Surrogate-model predictions for real and hypothetical materials.

ML-r2SCAN run on ScSi3 in I4/mmm, tetragonal, neutral vacant Si site, Si-rich growth conditions finished: defect formation energy = 0.37 eV
ML-r2SCAN run on Ba4SrF10 in I4/m (remark: without LO-TO splitting) finished: top optical phonon = 311 cm-1
ML-RPBE run on Ca3Ni4Al4 in I-43m, cubic, (211)-oriented surface finished: adsorption energy of O by RPBE = -2.14 eV
ML-r2SCAN run on rubidium calcium carbonate fluoride in P-62m, hexagonal, single F ↔ C site swap, charge: 0 finished: energy to exchange two nearby atoms = 6.28 eV